ML estimates for materials that may not exist (not first-principles results)

Crystal  Method  Remark  Electron Schottky barrier [eV]
film of PrCd (110) (Pm-3m) on GaP (100) (F-43m)  ML-r2SCAN+rVV10 with HSE06 band edges  this method failed a lab check; 4f levels left out  1.21